* Ag6 Ca2 Mn1 S12 Ti3 [P1̄, triclinic]: ML-HSE06 electronic contribution to the dielectric constant 7.12
* As2 Ca3 [Pnma, orthorhombic]: ML-r2SCAN ε_elec from r2SCAN 7.78
* FrNa3Li4(O2)4 [P-3m1]: ML-HSE06, on the structure from r2SCAN ion-clamped dielectric constant from the HSE06 hybrid functional 2.64
* Na1 S4 Tl2 U1 [P2/m, monoclinic]: ML-r2SCAN ε_elec from r2SCAN 7.08